Compound; Space group; Functional; Remark; Result
praseodymium gallate (PrGaO3); R-3c, #167; ML-r2SCANh; -; static dielectric constant 28.7
film of GaAs(110) on KO(011) (Immm); -; ML-r2SCAN+rVV10; this method failed a lab check; work of separation 0.27 J/m²